Estimated by a model fitted to DFT

Q: What does ML-predicted r2SCAN+rVV10 give for NaYS2(10-11) covered by NbAs(101) (remark: this method failed a lab check: work of separation)?
A: The work of interfacial separation is 1 J/m2.

Task: estimate the ML-predicted r2SCAN+rVV10 result for CeO2(110) covered by NbIr3(111) (remark: this method failed a lab check: work of separation).
Answer: work of interfacial separation 1.82 J/m2